Machine-learning estimates, not calculations

Within ML-estimated r2SCAN+rVV10, MgV2O6 (10-1) on TbN (100) is found to have an interface separation energy of 1.51 J/m^2.
R-3m RbLaO2(10-14) on Cmce P(010) was studied in ML-estimated r2SCAN+rVV10, where its interface separation energy equals 0.47 J/m^2.
Within ML-estimated r2SCAN+rVV10, NaInSe2 (10-14) on SrHCl (001) is found to have an interface separation energy of 0.6 J/m^2.
Within ML-estimated r2SCAN+rVV10, HfIr3 (110) on Sb2Te (0001) is found to have an interface separation energy of 3.14 J/m^2.